Within ML-r2SCAN+rVV10, LiTaO3 (10−10) (lithium niobate structure) with a CoAl (110) overlayer (remark: this method failed a lab check) is found to have an interfacial work of separation of 1.23 J m-2.

Within ML-r²SCAN, an isolated Mo impurity in Mn in P4_132 is found to have a heat of solution ΔH_sol from the pure element of 0.25 eV.

In31NbP32 in P-43m was studied in ML-r²SCAN, where its ε∞ (r2SCAN) equals 10.0.

Within ML-r²SCAN, MoMgSr2O6(011) surface in P2_1/c (from the bulk band edges) is found to have a valence band maximum below the vacuum level of 4.72 eV.

Within ML-r2SCAN0, BaSrF5 in Cmc21 is found to have an εs of 10.5.

Within ML-r2SCAN with HSE06 band edges, Si on O's site in Ba6SnO8 in Fm-3m (remark: further charges may be stable) is found to have a (−/0) acceptor level above the valence band of 2.78 eV.

Within ML-r2SCAN+rVV10, P6_3/mmc Zr (0001) deposited on C2/c LuNbO4 (110) (remark: this method failed a lab check) is found to have an interfacial work of separation of 1.94 J m-2.

C replacing Sb in SbO5As in P2_12_12_1 was studied in ML-r2SCAN with HSE06 band edges (remark: further charges may be stable), where its (−/0) acceptor level above the valence band equals 2.06 eV.